Neural-network predictions (not first-principles results).

Calculations on a dilute Si solute in Ag (Fm-3m) with ML-r2SCAN meta-GGA yield a heat of solution ΔH_sol from the pure element of 0.9 eV.

Calculations on the KₓAg₁₋ₓNbO₃ (x = 0.5)/BaₓPb₁₋ₓSnO₃ (x = 0.5) heterojunction, pseudomorphic on SrTiO₃(001) with an ML model of a dielectric-dependent hybrid+SOC (remark: this method failed a lab check) yield a hole barrier from the first layer into the second layer of 0.2 eV.

Calculations on Ba₂HoBiO₆ (P1̄, #2) with ML-r2SCAN meta-GGA yield a static relative permittivity of 23.

With ML-r2SCAN+rVV10, we obtain for amorphous Ge-Sn-Te-S (22 at.% Sn, 17 at.% Te and 15 at.% S, balance Ge) (remark: a learned potential made the glass) a mass per unit volume of 5.3 g/cm³.

With ML-r2SCAN+rVV10, we obtain for amorphous Al66Si34 oxynitride with 50% N (remark: a learned potential made the glass) a mass per unit volume of 3.0 g/cm³.

Calculations on amorphous Si52Cs24Na24 oxide with ML-r2SCAN+rVV10 (remark: a learned potential made the glass) yield an elastic modulus of 41 GPa.

Calculations on Zr₃Pd in contact with a-SiO₂ with ML-r2SCAN meta-GGA (remark: a learned potential made the glass; this method failed a lab check) yield an effective workfunction Φ_eff of 3.7 eV.

With ML-r2SCAN meta-GGA, we obtain for Mg₃Sc₃Pt₅Au₉O₂₂ (C2/c, #15) a static relative permittivity of 12.